AgInBi (space group Immm) by ML-r²SCAN+rVV10 => SOC-corrected cohesive energy 2.50 eV per atom
Sc2InN (space group R-3m) by ML-r²SCAN => SOC-corrected cohesive energy 5.10 eV per atom
La2RhSc (space group P21/m) by ML-r²SCAN => SOC-corrected cohesive energy 4.75 eV per atom
Ni3SbAs (space group Immm) by ML-r²SCAN => SOC-corrected cohesive energy 4.00 eV per atom
Ta5AlGa2 (space group I4/mcm) by ML-r²SCAN => SOC-corrected cohesive energy 6.14 eV per atom
ZnAl5Sn3 (space group P63/mcm) by ML-r²SCAN => SOC-corrected cohesive energy 2.92 eV per atom
Ti5IrAu4 (space group P4/mmm) by ML-r²SCAN => SOC-corrected cohesive energy 4.92 eV per atom
LaY2Pt (space group Pnma) by ML-r²SCAN => SOC-corrected cohesive energy 5.02 eV per atom